Estimates, from a fitted model

For each compound: ML-estimated lattice part of the thermal conductivity [W/mK]; ML-estimated Debye temperature Θ_D [kelvin]; ML-estimated modulus of elasticity [gigapascals]; ML-estimated highest phonon frequency [cm^-1]; ML-estimated average atomic volume [Å³]
KCu4As0.8Nd0.2S4 0.9 254 52 374 19.4
YbCd2As2 2.4 223 79 183 24
Cu3SnAs7 3.0 273 89 262 21
NdB4Au 15 510 273 951 11.6
SrAs2O6 (P2_12_12_1, #19) 7.5 481 149 790 12.6
Si2.142Pb0.225Te4.4118Sb1.998Se0.2322 0.66 185 45.4 338 29
Sr0.0552Ba0.8648Fe4Sb12.04 1.9 293 127 245 23
CsLaZnS3 1.1 204 40.5 342 29
Sn0.4Hf0.6S2 (P-3m1, #164) 5.6 229 59 341 23
TaRu0.6Rh0.4Te4 3.1 175 59 233 26
Cu2Ga0.13Ge0.87Se3 2.0 241 56 288 22
IrMn2Sb2 3.3 243 112 242 19.3
LaPdSn2 2.0 227 83 185 24
Ti0.82Cr0.18B2 55 1110 544 912 8.5
KAlS2 1.9 262 30.7 500 25
EuFe2As1.1P0.9 4.9 282 116 357 17.3
SiSbS3 2.0 226 32.7 589 24
Fe2S3 7.6 376 95 409 15.9
NdAgS2 1.1 249 70 275 22
Co2.696Au0.448In0.4366V0.4194 6.2 346 192 286 12.8
DyTlSe2 1.1 181 60 162 29
NiGaSb6 1.9 242 86 218 25
Na2Sr2In3As3P2 1.8 254 66 282 26
Sn4Bi9GeTe24Sb3 0.47 156 47.8 158 32